The numbers that follow are not calculations or measurements: all are machine-learned estimates of what the specified method would give. Some random noise has been added.

Within estimated HSE06, the pair binding energy (energy of the isolated neutral defects minus that of the neutral pair) for an added Co atom on top of the layer adjacent to one Pd atom adsorbed on the sheet in monolayer WS2 comes to 1.74 eV.
Turning to Zn occupying one Si site at the Cu3Se2 (relaxed from COD 9009856)/Si(110) interface (remark: an idealized interface), the estimated r2SCAN segregation energy per atom (most stable interface position minus a position inside the semiconductor) amounts to -1.6 eV.
[estimated r2SCAN+rVV10] The relaxed interfacial work of separation for the Ir(111)/CaSnO3(001) (orthorhombic perovskite structure) interface with 2.2e14 S atoms per square centimetre (remark: this method failed a lab check: a work of adhesion's change between two substrates) is 0.8 J/m².
Note on S substituting for Si at the buried interface of Pd-covered SiGe(001) (remark: an idealized interface): interfacial dopant segregation energy with estimated r2SCAN is -2.35 eV.
The estimated HSE06 number for the pair stabilization energy (energy saved by combining two neutral defects into a neutral complex) of a single Cu atom replacing Hf immediately neighbouring the P-on-O substitution in polar orthorhombic HfO2 is 4.5 eV.
The estimated r2SCAN result for the segregation energy per atom (most stable interface position minus a position inside the semiconductor) of Al on a host lattice site at the junction of Lu and Si(001) (remark: an idealized interface) is -1.2 eV.
For the Al3Sc(111)/Al-ended 211 MAX-type Ta2AlC(0001) junction incorporating 6.6 Ti atoms per square nanometre (remark: this method has passed no lab check, and failed one on pairs that react), the work of separation at the estimated r2SCAN+rVV10 level of theory is 3.4 J/m².
The estimated r2SCAN prediction for the dopant segregation energy of the B interstitial sitting between the V3Pt film and the Si(111) surface (remark: an idealized interface) is -3.6 eV.
We report the estimated HSE06 neutral complex binding energy for a single Nb interstitial in the first coordination shell of Se at a site normally held by Si in SiGe, ordered as zinc blende (the real alloy is random) as 1.11 eV.
If estimated HSE06 is used for Ge (Fd-3m) containing one C atom in an interstitial position and an interstitial C atom as nearest neighbours (remark: all defects neutral), the resulting pairwise binding energy is about 2.6 eV.
For reference, the estimated HSE06 binding energy (separated minus paired, all defects neutral) for the 1NN complex of Ca at a site normally held by Si with an interstitial Cr atom in silicon is about 3.0 eV.
Applied to SiGe, ordered as zinc blende (the real alloy is random) containing the C_Ge substitutional defect and an interstitial Al atom as nearest neighbours, estimated HSE06 gives the pair stabilization energy (energy saved by combining two neutral defects into a neutral complex) as about 1.53 eV.
For the Te-on-Si substitution placed at the YGe-on-Si(001) interface (remark: an idealized interface), estimated r2SCAN gives the segregation energy (dopant energy at the best interface site minus that inside the semiconductor) as -2.71 eV.
System: a pair of adjacent defects in Si comprising Nb substituting for Si and a single Co interstitial; functional: estimated HSE06; pair binding energy (energy of the isolated neutral defects minus that of the neutral pair): 1.7 eV.
